Learned estimates of DFT results.

Within ML-PBEsol+SOC, InPtRu2 [Imm2] is found to have a bulk resistivity at room temperature of 25.0 uOhm cm.
Ga2AuAgSe4 [No. 82] was studied in ML-r²SCAN+rVV10, where its estimated bandgap equals 0.22 eV.
Within ML-r²SCAN+rVV10, hexagonal LaSeF(10-14)/trigonal Nd2O2Se(01-11), coincidence cell 2 (remark: this method failed a lab check) is found to have an interface separation energy of 0.93 J/m2.
Within ML-r²SCAN, Cd5OSe4 [I-4] is found to have an estimated bandgap of 0.57 eV.
Within ML-r²SCAN, SrGa2Sn3 [Cmcm] is found to have a shear modulus μ of 16.6 GPa.
Within ML-r²SCAN, Au12CuZn15ZrMg2 [No. 65] is found to have a Drude plasma energy ħΩ_p of 4.95 eV.
a ScSbSe3(001) slab [No. 119] (from the bulk band edges) was studied in ML-r²SCAN+rVV10, where its ionization potential (IP) equals 5.19 eV.
Within ML-r²SCAN on a learned potential's paths, V_O migration in TiCaO3 [No. 148] (ion charge: -2, path: the easiest) is found to have a migration energy of 0.72 eV.